Formula, Space group, Case, Method, Remark, Result
double-layer NbPdSe5, -, -, ML-r2SCAN+rVV10, this method failed a lab check, ideal work of separation 0.37 J/m²
Y14Mg8Fe14Sn2Pt, "Cmcm, no. 63", -, ML-r2SCAN+rVV10, -, K0 68 GPa
fcc Pd, -, dilute S solute, ML-r2SCAN meta-GGA, -, E_sol relative to the pure solute element 0.3 eV
amorphous La63Si21Sc16 oxide, -, -, ML-r2SCAN meta-GGA, a learned potential made the glass, formation energy -3.5 eV atom⁻¹